amorphous Si₀.₆₁P₀.₂₅B₀.₁₄O₂.₀₅₅ | ML-r²SCAN+rVV10 (remark: a learned potential made the glass) | formation energy per atom: -2.71 eV per atom
InAs0.375P0.625/In0.25Al0.75As0.75Sb0.25 on InP(110) | ML-HSE06 with spin–orbit coupling (remark: this method failed a lab check) | CBO (second layer − the first layer): 0.74 eV
rhombohedral barium manganese iron fluoride BaMn₃FeF₁₁ in R3c, No. 161 | ML-DFT (r2SCAN) | hole eff. mass: 13.1 m_e
tetragonal CsK₄Na₆In₈Pb₂I₂₃ in I4/mcm, No. 140 | ML-r²SCAN+rVV10 (remark: without LO-TO splitting) | highest optical phonon frequency at Γ: 171 cm^-1
Cs3Rb3HfTi2S9 in C2/m | ML-r²SCAN+rVV10 | average lattice thermal conductivity κL at 300 K without isotope scattering (Boltzmann transport equation, r2SCAN): 0.44 W/mK
Ba₃Nb/a-Al₂O₃ interface | ML-DFT (r2SCAN) (remark: a learned potential made the glass) | unrelaxed work of adhesion: 2.45 J/m²
β-(In₀.₁₂₅Ga₀.₈₇₅)₂O₃/β-AlGaO₃ heterostructure, strained to β-Al₀.₅Ga₁.₅O₃ (−201) | an ML model of a dielectric-dependent hybrid with spin–orbit coupling (remark: this method failed a lab check) | CBO (second layer − the first layer): 0.94 eV
trigonal Pd₅Pb intermetallic in P-3m1, No. 164 | ML-DFT (r2SCAN) | B0: 158 GPa
amorphous Zn₀.₆₃Ga₀.₂₂In₀.₁₅O₁.₁₉ | ML-r²SCAN+rVV10 (remark: a learned potential made the glass) | mass density: 5.70 g/cc
Rh2O3(II)-type In₂O₃, substitutional magnesium impurity at the indium site (MgIn) | ML-r²SCAN with HSE06 band edges (remark: further charges may be stable) | trap level Et − Ev (0/-): 1.02 eV
monoclinic indium gadolinium niobium oxide InGd₇Nb₈O₃₂ in C2, No. 5 | ML-hybrid DFT (HSE06) | estimated E_gap: 5.18 eV
Ge/Si₀.₈₇₅Ge₀.₀₃₁₂₅Sn₀.₀₉₃₇₅ heterostructure, strained to Si₀.₇₅Ge₀.₂₅ (001) | ML-HSE06 with spin–orbit coupling (remark: this method failed a lab check) | VBO (first layer − the second layer): 0.64 eV
rhombohedral potassium titanium sulfide KTiS₂ in R3m, No. 160 | ML-DFT (r2SCAN) | ωp: 1.60 eV
V-terminated VB₂(0001) with a Fe(110) overlayer | ML-r²SCAN+rVV10 (remark: this method failed a lab check) | interface separation energy: 5.34 J/m²
Sr₀.₅Pb₀.₅SnO₃/AgNbO₃ heterostructure, strained to SrHfO₃ (001) | an ML model of a dielectric-dependent hybrid with spin–orbit coupling (remark: this method failed a lab check) | VBO (first layer − the second layer): -0.31 eV
tetragonal lanthanum yttrium vanadium oxide LaY₃V₄O₁₆ in P4₂/m, No. 84 | ML-DFT (r2SCAN) | electron effective mass m*: 3.4 m_e